About these data: all values are estimated by a machine-learned model of the named method and are neither calculated nor measured. Some random noise has been added.

At the ML-predicted HSE06 level, the binding energy (drop in energy from two distant neutral defects to one neutral pair) for a defect pair in Cu2O (Pn-3m) with substitutional Mg on the Cu site next to the Mo_i defect is about 1.6 eV.
Question: For a pair of adjacent defects in α-quartz SiO2 comprising one Pt atom in an interstitial position and the Ge-on-Si substitution, what is the neutral complex binding energy in ML-predicted HSE06? Answer: 1.7 eV.
Applied to the first-neighbour pair formed by Te at a site normally held by N and Ru substituting for Ga in wurtzite GaN (remark: all defects neutral), ML-predicted HSE06 gives the pairwise binding energy as 2.0 eV.
Result for Mn at an interstitial site adjacent to Co occupying one Ge site in quartz-type GeO2, ML-predicted HSE06 level, binding energy (separated minus paired, all defects neutral): 5.6 eV.
The ML-predicted HSE06 data give the pair binding energy for one Sb atom in place of a host Te atom with the Zr interstitial as its nearest neighbour in zinc-blende CdTe (remark: all defects neutral) as 2.2 eV.
